# Predictions of a model fitted to DFT for known or invented materials (not simulated directly)

| Compound | Symmetry | Case | Method | Remark | Result |
|---|---|---|---|---|---|
| AlCdLa3S7 | P63, No. 173 | calculated at 300 K | ML-r²SCAN | - | κL (isotopically pure) 1.55 W m⁻¹ K⁻¹ |
| Ni3HfY | Immm, No. 71 | - | ML-r²SCAN | - | compression modulus 128 GPa |
| Al–Y–Ta–Si–O glass (17.1 at.% Al, 14.4 at.% Y, 3.8 at.% Ta, 2.7 at.% Si and 62 at.% O) | - | - | an ML model of a learned potential | - | specific mass 4.52 g/cm3 |
| ScGa2 on a SiGe(100) substrate | - | - | ML-r²SCAN | - | specific interfacial energy 0.60 J/m2 |
| BeSiN2 | P41212, No. 92 | - | ML-r²SCAN | - | formation energy per atom -1.33 eV atom⁻¹ |
| Ti–Nb–O glass (16.7 at.% Ti, 14.2 at.% Nb and 69 at.% O) | - | - | ML-r²SCAN+rVV10 | a learned potential made the glass | ΔE_form -3.07 eV atom⁻¹ |
| Sc9Te4CS2 | P2/m | - | ML-r²SCAN | - | unscreened plasma frequency 1.97 eV |
| Sc5Si3 on a Si(100) substrate | - | - | ML-r²SCAN with HSE06 band edges | this method failed a lab check | Schottky barrier to the conduction band 0.16 eV |
| 1L TiS3 on a TiN(100) electrode | - | - | ML-r²SCAN+rVV10 | - | unrelaxed interfacial cleavage energy 1.15 J/m2 |
| GeAs2 | P21/c, No. 14 | - | ML-HSE | - | predicted energy gap 1.26 eV |
| Cu5Bi6O12 | P-1, No. 2 | (001) surface plane | ML-r²SCAN+U+rVV10 | - | ionisation energy 4.70 eV |
| amorphous Al80B9Li7Si4 oxide | - | - | ML-r²SCAN with HSE06's shift | a learned potential made the glass; this method failed a lab check | predicted Tauc-plot optical bandgap 5.80 eV |